These calculated values have been blurred a little, so none is exact

## polar orthorhombic HfO2, Si_Hf-Y_Hf complex
approximate HSE06 results
remark: the host may rearrange around Si_Hf–Y_Hf(+1)
CBM-referenced depth of ε(+1/0): 5.79 eV